Surrogate-model predictions

Task: estimate the ML-estimated r2SCAN+rVV10 result for cubic NdCd (100)/tetragonal CaHCl (001) (remark: this method failed a lab check: work of separation).
Answer: work of separation 0.87 J/m^2